Approximate values from a learned model for possibly hypothetical materials (not simulated directly).

1. Hf2N2S [Immm], S_N defect, growth conditions most conducive to defect formation: ML-r2SCAN with HSE06 band edges (remark: further charges may be stable) formation energy with Fermi level in mid gap 0.91 eV
2. ML TiS3 on a Pd(100) electrode: ML-r2SCAN+rVV10 unrelaxed work of separation 1.92 J/m²